Learned estimates of DFT results (not simulated directly).

crystal & symmetry & case & functional & κ$_{L}$ at 100 nm grain size [W/mK] \\
\hline
ErSbO$_{4}$ & C2/c & at 300 K & ML-r²SCAN & 4.5 \\